Values estimated by a neural network for materials that may not exist (not simulated directly)

## Ca₂Pd₄BiSb₃ (space group No. 115)
ML-HSE06 hybrid DFT results
estimated band gap: 0.00 eV

## Cu₃Ga₄PS₆ (space group No. 2)
ML-HSE06 hybrid DFT results
estimated band gap: 2.06 eV

## Sr₃Li₁₀Ca₂Sn₅ (space group No. 44)
ML-HSE06 hybrid DFT results
estimated band gap: 0.22 eV

## K₂HgRhI₃Cl₆ (space group No. 2)
ML-HSE06 hybrid DFT results
estimated band gap: 1.87 eV

## BaBeS₂ (space group No. 64)
ML-HSEsol results
estimated band gap: 3.34 eV

## PdS₂ (space group No. 14)
ML-HSE06 hybrid DFT results
estimated band gap: 1.35 eV

## CaAlGeN3 (space group Pmc21)
ML-HSE06 hybrid DFT results
estimated band gap: 3.89 eV

## CsNaHgF₆ (space group No. 149)
ML-HSE06 hybrid DFT results
estimated band gap: 2.53 eV

## CuZn₉O₁₀ (space group No. 12)
ML-HSE06 hybrid DFT results
estimated band gap: 2.57 eV

## GaAlSe3 (space group Cc)
ML-DD-r2SCANH with spin-orbit coupling results
estimated band gap: 2.87 eV

## Ga2(PO4)(OH)3 (space group C2/m)
ML-HSE06 hybrid DFT results
estimated band gap: 6.09 eV

## Ho5S6 (space group C2/m)
ML-HSE06 hybrid DFT results
remark: 4f levels left out
estimated band gap: 0.00 eV